Rb2TiAl2PbO6 (space group R3m) by ML-r2SCAN -> K_0 72 GPa
YScO3 (space group P63cm) by ML-r²SCAN+rVV10 (remark: without LO-TO splitting) -> maximum zone-center phonon frequency (no LO-TO splitting) 696 cm-1